Surrogate-model predictions

P63/mmc Zr(0001) on P-3m1 SnS2(0001); estimated r2SCAN+rVV10 (remark: this method failed a lab check: work of separation); interfacial work of separation: 3.41 J/m²
cubic ScSe(100)/cubic ThSe(100); estimated r2SCAN+rVV10; interfacial work of separation: 0.58 J/m²
monoclinic Nb$_{2}$Se$_{3}$(10$\bar{1}$)/tetragonal BaSe$_{3}$(001); estimated r2SCAN+rVV10 (remark: this method failed a lab check: work of separation); interfacial work of separation: 0.34 J/m²
orthorhombic Pd$_{3}$Te$_{2}$(010)/rhombohedral Bi$_{2}$Te$_{3}$(0001); estimated r2SCAN+rVV10 (remark: this method failed a lab check: work of separation); interfacial work of separation: 0.76 J/m²
I4/mmm Ba2SnO4(001) on I4/mmm Ca4Sb2O(001); estimated r2SCAN+rVV10; interfacial work of separation: 0.55 J/m²
hexagonal Be(0001)/tetragonal MoSi$_{2}$(110); estimated r2SCAN+rVV10; interfacial work of separation: 3.06 J/m²
monoclinic LaNbO$_{4}$(010)/orthorhombic P(010); estimated r2SCAN+rVV10; interfacial work of separation: 0.34 J/m²
rhombohedral Pt$_{2}$Te$_{3}$(0001)/hexagonal YSi$_{2}$(10$\bar{1}$1); estimated r2SCAN+rVV10; interfacial work of separation: 0.63 J/m²
cubic ScAl$_{3}$(110)/hexagonal SrP(10$\bar{1}$0); estimated r2SCAN+rVV10 (remark: this method failed a lab check: work of separation); interfacial work of separation: 1.61 J/m²
cubic ScPt(110)/orthorhombic LaCrO₃(001); estimated r2SCAN+rVV10 (remark: this method failed a lab check: work of separation); interfacial work of separation: 2.74 J/m²
Fm-3m Al(110) on Pnma BaCu2Se2(001); estimated r2SCAN+rVV10 (remark: this method failed a lab check: work of separation); interfacial work of separation: 1.72 J/m²
cubic Cu$_{2}$O(111)/cubic CoCr$_{2}$O$_{4}$(111); estimated r2SCAN+rVV10; interfacial work of separation: 1.34 J/m²
R-3c Al2O3(0001) on Pnma BaBr2(001); estimated r2SCAN+rVV10; interfacial work of separation: 1.02 J/m²
orthorhombic SrCaSn(100)/orthorhombic SrCaGe(001); estimated r2SCAN+rVV10; interfacial work of separation: 0.81 J/m²
cubic Ir(100)/hexagonal GaN(10$\bar{1}$0); estimated r2SCAN+rVV10 (remark: this method failed a lab check: work of separation); interfacial work of separation: 3.07 J/m²
hexagonal SrPd$_{5}$(10$\bar{1}$0)/hexagonal Ta$_{2}$AlC(0001); estimated r2SCAN+rVV10; interfacial work of separation: 5 J/m²
cubic Yb(100)/rhombohedral Zr$_{3}$O(10$\bar{1}$1); estimated r2SCAN+rVV10; interfacial work of separation: 1.79 J/m²
cubic Nb$_{3}$Sn(110)/orthorhombic Zr$_{2}$Se(100); estimated r2SCAN+rVV10; interfacial work of separation: 2.64 J/m²
Fd-3m ScNi2(111) on R3m MoS2(0001); estimated r2SCAN+rVV10 (remark: this method failed a lab check: work of separation); interfacial work of separation: 1.64 J/m²
orthorhombic V$_{3}$B$_{4}$(110)/tetragonal Co$_{2}$B(211); estimated r2SCAN+rVV10; interfacial work of separation: 4.32 J/m²
cubic VH$_{2}$(111)/orthorhombic BiTi$_{8}$O$_{7}$(010); estimated r2SCAN+rVV10; interfacial work of separation: 1.88 J/m²
cubic HoRh(111)/cubic LaRu$_{2}$(111); estimated r2SCAN+rVV10; interfacial work of separation: 3.12 J/m²
Pnma Cr3C(001) on Fm-3m Cu(100); estimated r2SCAN+rVV10; interfacial work of separation: 4.22 J/m²
cubic TmAu(100)/cubic Nb$_{3}$Pt(100); estimated r2SCAN+rVV10; interfacial work of separation: 3.71 J/m²